Crystal & Method & Remark & Result \\
\hline
junction between β-In0.5Ga1.5O3 and β-Al1.25Ga0.75O3, coherently strained to (001)-oriented β-Ga2O3 & an ML model of a dielectric-dependent hybrid+SOC & this method failed a lab check & ΔEc (β-Al1.25Ga0.75O3 relative to β-In0.5Ga1.5O3) 1.42 eV \\
Ba0.5Ca0.5TiO3/LaAl0.5In0.5O3 on AgNbO3(001) & an ML model of a dielectric-dependent hybrid+SOC & this method failed a lab check & ΔEc (LaAl0.5In0.5O3 relative to Ba0.5Ca0.5TiO3) 2.71 eV \\
β-AlGaO3/β-In0.25Ga1.75O3 on β-In0.25Ga1.75O3(010) & an ML model of a dielectric-dependent hybrid+SOC & this method failed a lab check & ΔEc (β-In0.25Ga1.75O3 relative to β-AlGaO3) -1.21 eV \\
junction between Na0.5Ag0.5Ta0.5Nb0.5O3 and LaAlO3, coherently strained to (001)-oriented LSAT & an ML model of a dielectric-dependent hybrid+SOC & this method failed a lab check & ΔEc (LaAlO3 relative to Na0.5Ag0.5Ta0.5Nb0.5O3) 1.97 eV \\
Ba0.5Pb0.5HfO3/Ca0.5Pb0.5Hf0.5Ti0.5O3 on BaHf0.25Ti0.75O3(001) & an ML model of a dielectric-dependent hybrid+SOC & this method failed a lab check & ΔEc (Ca0.5Pb0.5Hf0.5Ti0.5O3 relative to Ba0.5Pb0.5HfO3) -0.26 eV \\
junction between β-Al0.75Ga1.25O3 and β-Al0.5In0.5GaO3, coherently strained to (010)-oriented β-Al0.75In0.5Ga0.75O3 & an ML model of a dielectric-dependent hybrid+SOC & this method failed a lab check & ΔEc (β-Al0.5In0.5GaO3 relative to β-Al0.75Ga1.25O3) -0.75 eV \\
junction between β-AlGaO3 and β-Al1.5Ga0.5O3, coherently strained to (010)-oriented β-Ga2O3 & an ML model of a dielectric-dependent hybrid+SOC & this method failed a lab check & ΔEc (β-Al1.5Ga0.5O3 relative to β-AlGaO3) 0.38 eV \\
junction between β-Ga2O3 and β-Al1.5Ga0.5O3, coherently strained to (001)-oriented β-Al1.25Ga0.75O3 & an ML model of a dielectric-dependent hybrid+SOC & this method failed a lab check & ΔEc (β-Al1.5Ga0.5O3 relative to β-Ga2O3) 1.43 eV \\
PbSnO3/Ba0.5Sr0.5Zr0.75Sn0.25O3 on Ba0.5Sr0.5TiO3(001) & an ML model of a dielectric-dependent hybrid+SOC & this method failed a lab check & ΔEc (Ba0.5Sr0.5Zr0.75Sn0.25O3 relative to PbSnO3) 2.00 eV \\
junction between NaTa0.25Sb0.75O3 and BaTiO3, coherently strained to (001)-oriented NdGaO3 & an ML model of a dielectric-dependent hybrid+SOC & this method failed a lab check & ΔEc (BaTiO3 relative to NaTa0.25Sb0.75O3) -0.22 eV \\
junction between PbTiO3 and PbHfO3, coherently strained to (001)-oriented NdScO3 & an ML model of a dielectric-dependent hybrid+SOC & this method failed a lab check & ΔEc (PbHfO3 relative to PbTiO3) 0.75 eV \\
KNb0.75Sb0.25O3/KTa0.5Nb0.5O3 on Ba0.5Sr0.5HfO3(001) & an ML model of a dielectric-dependent hybrid+SOC & this method failed a lab check & ΔEc (KTa0.5Nb0.5O3 relative to KNb0.75Sb0.25O3) 0.19 eV \\
junction between Ba0.5Sr0.5HfO3 and KNb0.75Sb0.25O3, coherently strained to (001)-oriented La0.5Bi0.5LuO3 & an ML model of a dielectric-dependent hybrid+SOC & this method failed a lab check & ΔEc (KNb0.75Sb0.25O3 relative to Ba0.5Sr0.5HfO3) -2.75 eV \\
junction between β-Al1.5Ga0.5O3 and β-AlIn0.25Ga0.75O3, coherently strained to (001)-oriented β-Al0.25Ga1.75O3 & an ML model of a dielectric-dependent hybrid+SOC & this method failed a lab check & ΔEc (β-AlIn0.25Ga0.75O3 relative to β-Al1.5Ga0.5O3) -0.77 eV \\
junction between BaSn0.75Ge0.25O3 and KTaO3, coherently strained to (001)-oriented BaSnO3 & an ML model of a dielectric-dependent hybrid+SOC & this method failed a lab check & ΔEc (KTaO3 relative to BaSn0.75Ge0.25O3) 1.38 eV \\
junction between β-Al1.25In0.5Ga0.25O3 and β-Al1.5Ga0.5O3, coherently strained to (010)-oriented β-Al0.5In0.25Ga1.25O3 & an ML model of a dielectric-dependent hybrid+SOC & this method failed a lab check & ΔEc (β-Al1.5Ga0.5O3 relative to β-Al1.25In0.5Ga0.25O3) 1.02 eV \\
junction between PbSnO3 and LaScO3, coherently strained to (001)-oriented KTa0.5Sb0.5O3 & an ML model of a dielectric-dependent hybrid+SOC & this method failed a lab check & ΔEc (LaScO3 relative to PbSnO3) 2.58 eV \\
β-Al1.25In0.5Ga0.25O3/β-Al1.5In0.25Ga0.25O3 on β-Al1.5Ga0.5O3(−201) & an ML model of a dielectric-dependent hybrid+SOC & this method failed a lab check & ΔEc (β-Al1.5In0.25Ga0.25O3 relative to β-Al1.25In0.5Ga0.25O3) 0.48 eV \\
SrSnO3/KTaO3 on LaLuO3(001) & an ML model of a dielectric-dependent hybrid+SOC & this method failed a lab check & ΔEc (KTaO3 relative to SrSnO3) 0.10 eV \\
junction between AgNbO3 and YSc0.5In0.5O3, coherently strained to (001)-oriented KNbO3 & an ML model of a dielectric-dependent hybrid+SOC & this method failed a lab check & ΔEc (YSc0.5In0.5O3 relative to AgNbO3) 3.25 eV \\
junction between KTaO3 and AgNbO3, coherently strained to (001)-oriented YInO3 & an ML model of a dielectric-dependent hybrid+SOC & this method failed a lab check & ΔEc (AgNbO3 relative to KTaO3) -0.64 eV \\
junction between β-Al1.25Ga0.75O3 and β-Al0.75In0.5Ga0.75O3, coherently strained to (001)-oriented β-Ga2O3 & an ML model of a dielectric-dependent hybrid+SOC & this method failed a lab check & ΔEc (β-Al0.75In0.5Ga0.75O3 relative to β-Al1.25Ga0.75O3) -1.04 eV \\
junction between Sr0.5Pb0.5HfO3 and Ba0.5Pb0.5ZrO3, coherently strained to (001)-oriented PbSnO3 & an ML model of a dielectric-dependent hybrid+SOC & this method failed a lab check & ΔEc (Ba0.5Pb0.5ZrO3 relative to Sr0.5Pb0.5HfO3) -0.27 eV \\
junction between KTaO3 and SrZr0.25Sn0.75O3, coherently strained to (001)-oriented SrZr0.25Sn0.75O3 & an ML model of a dielectric-dependent hybrid+SOC & this method failed a lab check & ΔEc (SrZr0.25Sn0.75O3 relative to KTaO3) 1.19 eV \\